| formula | symmetry | functional | remark | result |
|---|---|---|---|---|
| ordered Ga₀.₂₅In₀.₇₅ | Pm3̄m | ML-r²SCAN | - | interband contribution to ε_2 at 2 eV 12.5 |
| hexagonal CdSe (112̄0) with a cubic BaSnO₃ (100) overlayer | - | ML-r2SCAN+rVV10 | - | interface dipole potential -0.99 eV |
| LiPt2Al4 | R-3m | ML-r²SCAN | - | interband contribution to ε_2 at 5 eV 6.57 |
| film of hexagonal MnSb (101̄0) on γ-AgI (110) | - | ML-r2SCAN+rVV10 with HSE06 band edges | this method failed a lab check | p-type Schottky barrier height 1.26 eV |
| Ca₃PtSn | Fmmm | ML-r²SCAN | - | transverse wave speed c_T 1.86 km/s |
| Bi₂Ge₂KRb₃ | Pm | ML-r2SCAN+rVV10 shifted to the HSE06 gap | - | ideal PCE at 0.5 μm absorber thickness (direct transitions only) 14.8 % |
| CuH₁₀C₁₀N₁₂O₂ | P1̄ | ML-r2SCAN and HSE06 | - | electronic polarizability α_e 29.4 Å³ per formula unit |
| AlRh₂Si | Cmcm | ML-r²SCAN | - | plasma frequency along the direction where it is lowest 3.61 eV |
| Nb₂O₆Pb | Cc | ML-r²SCAN | - | reflectance in the transparent region below the gap 0.165 |
| Al₆Ba₆Mg₃Se₁₄Te₄ | R32 | ML-r2SCAN and PBEsol | - | ε_0 − ε_∞ 6.6 |
| O₆TaW | Fm3̄m | ML-r²SCAN | - | lowest plasmon excitation energy 1.4 eV |
| CH₆LiN₅O₅ | P2₁/c | ML-r²SCAN | - | pressure derivative of the band gap -42 meV/GPa |
| B₂Se₆Sr | Cmc2₁ | ML-r2SCAN+rVV10 shifted to the HSE06 gap | - | index of refraction at 589 nm 2.60 |
| O₅PbVZr | C2/c | ML-r²SCAN | - | cohesion energy 6.06 eV per atom |
| CN₄O₄Pr₂SnY₂ | P3m1 | ML-r²SCAN | - | average LO phonon energy 56.5 meV |
| MgNi₂O₃ | P6₂22 | ML-r²SCAN | - | max. longitudinal piezo voltage constant g 0 mV m/N |